Machine-learning estimates, not calculations

* ScNi2(111) on a ZrMo2(111) substrate: ML-estimated r²SCAN+rVV10 work of separation W_sep 4.84 J m-2
* P6422 TaSi2(0001) on P63/mmc Er(10-11): ML-estimated r²SCAN+rVV10 work of separation W_sep 3.35 J m-2